Estimates, from a fitted model

For each compound: ML-estimated atomic volume Ω [Å³]; ML-estimated rigidity [GPa]
K2MgTeAs2O10 | 14.5 34.3
La3RuCl3 (lanthanum ruthenium chloride) | 29 18.2
Ag2In3NaTe6 (silver indium sodium telluride) | 31 13.0
K0.2Tl1.8S (potassium thallium sulfide) | 29 7.7
DyGaB4 (dysprosium gallium boride) | 10.6 127
TbMnB4 (terbium manganese boride) | 9.8 180
Na2FeH6C4N6O4 | 11.5 12.4
HfSnSe (hafnium tin selenide) | 21 62
Sr3Y(AsO4)3 | 14.3 41.6
Na2CrC3HN3 (I41/amd, #141) | 14.1 16.5
La2.98Pr0.02InO0.87 (lanthanum praseodymium indium oxide) | 27 33.4
Rb4CsNaSO5 (Cm) | 22 11.4
HoBi2HS4 | 22 20.9
Er2SnPd2 | 21 34.5
O7NF5 | 13.3 5.5
Br2Eu2Ge | 32 13.8
C6Br2N2O5 | 15.2 6.0
ZnAgSb (zinc silver antimonide) | 21 19.2
MnCdSiHO5 (P212121) | 10.7 47.2
Ca2NdSbO6 | 13.6 71
Rb2NaPO4 | 16.2 19.2
BaIn2Si6H10O21 | 11.1 28.9
Sn0.15Pb0.85H8C4O2Cl2 | 12.1 6.9
NaEuH3Si2P2O7 | 12.7 27.2